These calculated values have been blurred a little, so none is exact

rutile SnO$_2$ (No. 136), Al interstitial migration, charge state +3; approximate DFT (r2SCAN); migration barrier (along [0 0 1]) 0.2 eV
4H-SiC (No. 186), Al–Sc defect pair (AlSi–ScSi); approximate hybrid DFT (HSE06); binding energy (positive if they attract) (between neutral defects) 0.39 eV
2H-AlN, C–vacancy defect pair (CN–VAl); approximate hybrid DFT (HSE06) (remark: C_N–v_Al(+2) can rearrange into a lower defect; C_N–v_Al(+2) may not be converged; C_N–v_Al can rearrange into a lower defect; v_Al can rearrange into a lower defect); binding energy (positive if they attract) (C_N(+1) + v_Al(+1) → C_N–v_Al(+2)) 5.51 eV
zincblende GaP (No. 216), Te–Zn defect pair (TeP–ZnGa); approximate hybrid DFT (HSE06); binding energy (positive if they attract) (Fermi level at mid-gap) 0.6 eV